Estimated by a model fitted to DFT

{"formula": "Fd-3m LaPt2(110) on Fd-3m C(110)", "xc": "ML-predicted r²SCAN+rVV10", "remark": "this method failed a lab check: work of separation", "separation work [J/m2]": 3.44}
{"formula": "P4/mbm V3B2(201) on Fm-3m LiH(100)", "xc": "ML-predicted r²SCAN+rVV10", "remark": "this method failed a lab check: work of separation", "separation work [J/m2]": 1.55}
{"formula": "AlB2(0001) on top of ScNbO4(110)", "xc": "ML-predicted r²SCAN+rVV10", "remark": "this method failed a lab check: work of separation", "separation work [J/m2]": 1.13}
{"formula": "CoGa(110) on top of Y2S3(10-1)", "xc": "ML-predicted r²SCAN+rVV10", "remark": "this method failed a lab check: work of separation", "separation work [J/m2]": 0.89}
{"formula": "V3B2(100) on top of ZrSiSe(001)", "xc": "ML-predicted r²SCAN+rVV10", "separation work [J/m2]": 1.78}
{"formula": "TiN(100) on top of Ni3N(10-11)", "xc": "ML-predicted r²SCAN+rVV10", "separation work [J/m2]": 3.21}
{"formula": "ZnSiN2(010) on top of CaMoO4(001)", "xc": "ML-predicted r²SCAN+rVV10", "separation work [J/m2]": 2.01}
{"formula": "Ta(111) on top of ZrTe5(010)", "xc": "ML-predicted r²SCAN+rVV10", "separation work [J/m2]": 2.17}